Crystal	Symmetry	System	Functional	Remark	Result
OsSn₂S₆	P6₃/mcm	(112̄2)-oriented surface	ML-r2SCAN+rVV10	-	ionisation energy 5.7 eV
GdSi on 4H-SiC(0001)	-	-	ML-r²SCAN	-	γ_int 1.9 J m-2
BaLa5Se6	C2/m	(100) surface	ML-r2SCAN+rVV10	-	work function 2.2 eV
BaF₂(111) (Fm3̄m)/Te(101̄0) (P3₁21) junction	-	-	ML-r2SCAN+rVV10	this method failed a lab check	ideal work of separation (W_sep) 0.2 J m-2
CaNiBr₄O₁₂	I4/m	-	ML-r2SCAN+U	-	compression modulus 29 GPa
MgCl₂·4H₂O	P2₁/c	-	ML-r2SCAN+rVV10	-	hole effective mass 7 mₑ
Dy2(CS2)3	C2/m	at 300 K	ML-r²SCAN	-	lattice contribution to thermal conductivity in the isotopically pure limit 3 W/(m·K)
K(110) on HfO2(111) (baddeleyite structure)	-	-	ML-r2SCAN+rVV10	this method failed a lab check	separation work 0.4 J m-2